# A fitted model's guesses for real and hypothetical materials

## hexagonal Y2NiAs2 (yttrium nickel arsenide) in P63/mmc, No. 194
ML-r2SCAN results
root mean square (RMS) electron velocity on the Fermi surface: 3.95 ×10⁵ m/s

## monoclinic MnPtRh2S8 (manganese platinum rhodium sulfide) in P2/m, No. 10
ML-r2SCAN results
root mean square (RMS) electron velocity on the Fermi surface: 2.68 ×10⁵ m/s